Machine-learning estimates for possibly hypothetical materials (not calculations):

Within ML-r²SCAN, orthorhombic SiNBr (Pca21) is found to have an electronic dielectric constant of 3.4. Within ML-HSE, monoclinic Ba3Ta2O7 (P21/c) is found to have an estimated band-gap energy of 0.0 eV. The (221) surface of cubic Fe6CoSi (Pm-3) was studied in ML-r²SCAN, where its surface energy per unit area equals 2.4 J/m^2. P2/c ZnWO4(010) on F-43m AlAs(110) was studied in ML-r²SCAN+rVV10 (remark: this method failed a lab check), where its ideal work of separation equals 0.8 J/m^2.